Machine-learning estimates, not calculations

{"formula": "Fd-3m MgCu2(111) on R-3c InF3(01-12)", "xc": "surrogate r2SCAN+rVV10", "remark": "this method failed a lab check: work of separation", "interface separation energy [J/m^2]": 2.27}
{"formula": "AlB2-type ThNi₂(10-11) on monoclinic Ni₃Sn₄(001)", "xc": "surrogate r2SCAN+rVV10", "interface separation energy [J/m^2]": 2.53}
{"formula": "P63/mmc Ti3AlC2(0001) on R-3m Sr2NBr(10-14)", "xc": "surrogate r2SCAN+rVV10", "remark": "this method failed a lab check: work of separation", "interface separation energy [J/m^2]": 0.89}
{"formula": "hexagonal Zr(0001) on rhombohedral Bi₂Te₃(0001)", "xc": "surrogate r2SCAN+rVV10", "remark": "this method failed a lab check: work of separation", "interface separation energy [J/m^2]": 1.95}